Estimates from a network trained on simulations:

formula  symmetry  case  functional  remark  result
BeBCO₃  P6₃/m  (0001)-oriented surface  ML-DFT-r2SCAN  -  ionization potential (IP) 6.21 eV
Sb(0001)–wolframite-structured ZnWO₄(010) interface  -  -  ML-r2SCAN+rVV10  this method failed a lab check  ideal work of separation 0.35 J/m²
CuCrO4  P21/m  (12-1) surface  ML-r2SCAN+U+rVV10  -  surface energy 0.56 J/m²
FeCu₂MoO₆  Cmc2₁  -  ML-DFT-r2SCAN  -  estimated band gap 0.13 eV
RaTc2O8  C2/m  -  ML-DFT-r2SCAN  -  hole effective mass 5.1 m0
amorphous Ge15S57Se28  -  -  ML-r2SCAN+rVV10  a learned potential made the glass  formation energy E_f -0.05 eV atom⁻¹
PbGaF₅  P2₁2₁2₁  (010)-oriented surface  ML-DFT-r2SCAN  -  ionization potential (IP) 8.51 eV
4H-SiC(0001) with a LaGe overlayer  -  -  ML-r2SCAN with HSE06 band edges  this method failed a lab check  Schottky barrier height for electrons 0.99 eV